Estimates for ideal, clean interfaces

| formula | method | remark | ideal work of separation [J/m^2] |
|---|---|---|---|
| CoAl(110) on SiO2(110) (rutile structure) | surrogate r2SCAN+rVV10 | this method failed a lab check: a work of adhesion's change between two substrates | 1.13 |
| CaSc₂O₄(100) covered by TaB(010) | surrogate r2SCAN+rVV10 | this method failed a lab check: work of separation | 1.66 |
| TaSb₂(10-1) covered by FePt(100) | surrogate r2SCAN+rVV10 | - | 2.9 |
| CdTe(100) covered by OsSb₂(101) | surrogate r2SCAN+rVV10 | - | 0.86 |
| bcc W(100) covered by Ni₃Si(100) | surrogate r2SCAN+rVV10 | - | 5.43 |
| YAg(111) covered by PdAs₂(111) | surrogate r2SCAN+rVV10 | - | 3.56 |
| Hf₂Ge(211) covered by Ni₂Ge(001) | surrogate r2SCAN+rVV10 | - | 3.87 |
| Ag₂BaGeS₄(001) covered by Ta₄N₅(001) | surrogate r2SCAN+rVV10 | this method failed a lab check: work of separation | 1.19 |
| SrHfO₃(101) covered by monoclinic Al₂O₃(100) | surrogate r2SCAN+rVV10 | - | 2 |
| AlP(111)A covered by HfRu(111) | surrogate r2SCAN+rVV10 | this method failed a lab check: work of separation | 3.6 |
| TiH₂(101) covered by Al(111) | surrogate r2SCAN+rVV10 | - | 1.75 |
| Ni₃Sn₄(20-1) covered by PaAs₂(001) | surrogate r2SCAN+rVV10 | - | 1.52 |